Estimated by a model fitted to DFT

formula  symmetry  case  theory  remark  result
3C-SiC  F-43m  Pt on C's site next to Sb on Si's site  surrogate hybrid DFT (HSE06)  shallow levels aren't counted  transition level below conduction band (+1/0) 0.99 eV
ferroelectric orthorhombic hafnium(IV) oxide  -  Mg_Hf-Li_i complex  ML-predicted hybrid DFT (HSE06)  shallow levels aren't counted  transition level below conduction band (+1/-1) 5.11 eV
wurtzite gallium mononitride  -  P_Ga-Si_Ga complex  estimated hybrid DFT (HSE06)  shallow levels aren't counted  transition level below conduction band (+3/+1) 0.82 eV
beta-Ga2O3  C2/m  vacancy of Ga next to interstitial Cr  ML-predicted hybrid DFT (HSE06)  shallow levels aren't counted  transition level below conduction band (+2/+1) 3.01 eV
argutite (germanium(IV) oxide)  -  In_Ge-N_O complex  surrogate hybrid DFT (HSE06)  shallow levels aren't counted  transition level below conduction band (+4/+3) 3.05 eV
cubic yttrium sesquioxide  Ia-3  Be_Y-V_Y complex  ML-estimated hybrid DFT (HSE06)  shallow levels aren't counted  transition level below conduction band (-3/-4) 3.23 eV